formula, space group, system, functional, remark, result
glassy P0.67Al0.26Ca0.07O1.023N0.741, -, -, ML-r2SCAN+rVV10, a learned potential made the glass, Young's modulus 122 GPa
"junction between Hg0.1875Zn0.8125S0.75Te0.25 and Al0.125Ga0.875As0.5P0.5, strained to GaP (001)", -, -, ML-HSE06 with spin–orbit coupling, this method failed a lab check, electron barrier from the first layer into the second 0.39 eV
ScPd5Si, P4/mmm, "neutral palladium vacancy defect, at the Pd-rich extreme", ML-DFT-PBEsol, -, formation energy 1.80 eV
Gd2Si2O7, C2/m, -, ML-DFT-HSE06, -, static dielectric constant 9.6
LiCu2TaS4, P-42m, "(001)-oriented surface, from the bulk band edges", ML-r2SCAN+rVV10, -, ionization potential 4.24 eV
"Pnnm CaBr2(110) on F-43m InP(111)A, fit 4", -, -, ML-r2SCAN+rVV10 with HSE06 band edges, -, valence offset (film less substrate) -2.17 eV
Li2O, Pnma, "Tm on Li's site, in the growth that favours it most", ML-r2SCAN with HSE06 band edges, further charges may be stable, formation energy with Fermi level in mid gap 1.89 eV
La2CuAl3, Fmmm, (010)-oriented surface, ML-DFT-r2SCAN, -, work function 2.54 eV